According to ML-r2SCAN+rVV10, the Tl(0001)/WC-ended ζ-Fe2N-type W2C(110) interface (remark: this method failed a lab check) has a W_sep of 1.8 J/m^2.
According to ML-DFT-r2SCAN, the strontium nickel arsenide SrNi10As6 in Pnma, orthorhombic has a resistivity ρ at 300 K of 87 μΩ-cm.
At the ML-r2SCAN+rVV10 with HSE06 band edges level, Y2BiO2(001) on top of SrV2O6(100) (remark: this method failed a lab check) shows an n-SBH of 0.5 eV.
According to ML-DFT-r2SCAN, ordered Ge0.625Si0.375 in P-43m, cubic (remark: without LO-TO splitting) has an ω_max(Γ) of 429 cm^-1.
According to ML-DFT-r2SCAN, V_Gd⁰ in Gd2SnS2O9 in P3121, trigonal (Gd-rich chemical potentials) has a ΔEf of 11.2 eV.
At the ML-DFT-r2SCAN level, TaHf6Pd in P21 shows a modulus of rigidity (G) of 48 GPa.
According to ML-r2SCAN+rVV10 with HSE06 band edges, the Cd(10-10)/1L BiOI junction (remark: this method failed a lab check) has an n-SBH of -0.4 eV.
According to ML-DFT-r2SCAN, the rubidium barium bismuth oxide RbBa2BiO5 in Immm, orthorhombic has a CBM effective mass of 0.6 mₑ.